At the ML-r2SCAN+rVV10 level, glassy 25.9Li₂O-51.9HfO₂-22.2Nb₂O₅ (mol%) (remark: a learned potential made the glass) shows a formation energy of -3.10 eV per atom.

According to ML-r2SCAN+rVV10, amorphous Y68Cu21Al11 oxide (remark: a learned potential made the glass) has a formation energy of -3.35 eV per atom.